Estimated by a model fitted to DFT

surrogate HSE06 hybrid DFT predicts that Ti on Ga's site next to interstitial Li in β-Ga2O3 (C2/m) has a pair binding energy for (Ti$_{Ga}$-Li$_{i}$)$^{2+}$ formed from Ti$_{Ga}^{+}$ + Li$_{i}^{+}$ (energy cost of separating the pair) of -0.38 eV.
ML-HSE06 hybrid DFT predicts that the Mn–F complex (Mn$_{i}$–F$_{i}$) in diamond-cubic Ge (Fd-3m) has a pair binding energy for (F$_{i}$-Mn$_{i}$)$^{0}$ formed from F$_{i}^{-}$ + Mn$_{i}^{+}$ (energy cost of separating the pair) of 0.76 eV.
ML-estimated HSE06 hybrid DFT gives the K–vacancy complex (K$_{i}$–V$_{Zr}$) in m-ZrO$_{2}$ a pair binding energy for Fermi level at the host's own trapped hole's level (energy cost of separating the pair) of 1.8 eV.
ML-predicted HSE06 hybrid DFT predicts that the Re–I complex (Re$_{Hf}$–I$_{O}$) in monoclinic HfO$_{2}$ (P2$_{1}$/c) has a pair binding energy for neutral pair from neutral constituents (energy cost of separating the pair) of 1.77 eV.
ML-predicted HSE06 hybrid DFT predicts that Ba on C's site next to Pt on C's site in C (Fd-3m) has a pair binding energy for neutral pair from neutral constituents (energy cost of separating the pair) of 5.59 eV.
estimated HSE06 hybrid DFT predicts that the Fe–Sb complex (Fe$_{i}$–Sb$_{Si}$) in diamond cubic Si has a pair binding energy for neutral pair from neutral constituents (energy cost of separating the pair) of 0 eV.
ML-predicted HSE06 hybrid DFT gives the Co–F complex (Co$_{i}$–F$_{N}$) in hexagonal BN a pair binding energy for (F$_{N}$-Co$_{i}$)$^{0}$ formed from F$_{N}^{0}$ + Co$_{i}^{0}$ (energy cost of separating the pair) of 2.78 eV.
estimated HSE06 hybrid DFT gives the K–F complex (K$_{i}$–F$_{i}$) in rutile (TiO$_{2}$) a pair binding energy for E$_{F}$ at midgap (energy cost of separating the pair) of 0.23 eV.
ML-estimated HSE06 hybrid DFT gives the Si–P complex (Si$_{Al}$–P$_{O}$) in alpha-Al$_{2}$O$_{3}$ a pair binding energy for neutral pair from neutral constituents (energy cost of separating the pair) of 5.2 eV.
ML-estimated HSE06 hybrid DFT gives the P–C complex (P$_{O}$–C$_{Si}$) in α-quartz SiO$_{2}$ a pair binding energy for (C$_{Si}$-P$_{O}$)$^{0}$ formed from C$_{Si}^{0}$ + P$_{O}^{0}$ (energy cost of separating the pair) of 2.15 eV.
ML-estimated HSE06 hybrid DFT gives the Sc–Cl complex (Sc$_{Mo}$–Cl$_{S}$) in 2H-MoS$_{2}$ a pair binding energy for neutral pair from neutral constituents (energy cost of separating the pair) of 1.91 eV.
ML-predicted HSE06 hybrid DFT gives the Zn–Mg complex (Zn$_{Y}$–Mg$_{Y}$) in cubic Y$_{2}$O$_{3}$ (Ia-3) a pair binding energy for neutral pair from neutral constituents (energy cost of separating the pair) of 0.95 eV.
ML-estimated HSE06 hybrid DFT predicts that C on N's site next to Zn on Al's site in wurtzite AlN (P63mc) has a pair binding energy for (C$_{N}$-Zn$_{Al}$)$^{0}$ formed from C$_{N}^{0}$ + Zn$_{Al}^{0}$ (energy cost of separating the pair) of 1.06 eV.
ML-HSE06 hybrid DFT predicts that the Sb–Ba complex (Sb$_{Ga}$–Ba$_{Ga}$) in ZnGaInO$_{4}$ (P2/m) (an ordered alloy) has a pair binding energy for (Ba$_{Ga}$-Sb$_{Ga}$)$^{+}$ formed from Ba$_{Ga}^{-}$ + Sb$_{Ga}^{2+}$ (energy cost of separating the pair) of 0.72 eV.
estimated HSE06 hybrid DFT predicts that the Si–Nb complex (Si$_{O}$–Nb$_{Sc}$) in cubic Sc$_{2}$O$_{3}$ (Ia-3) has a pair binding energy for E$_{F}$ at the CBM (energy cost of separating the pair) of 0.92 eV.
ML-predicted HSE06 hybrid DFT predicts that the Sn–Ca complex (Sn$_{B}$–Ca$_{B}$) in cubic BAs (F-43m) has a pair binding energy for (Ca$_{B}$-Sn$_{B}$)$^{0}$ formed from Ca$_{B}^{-}$ + Sn$_{B}^{+}$ (energy cost of separating the pair) of 0.32 eV.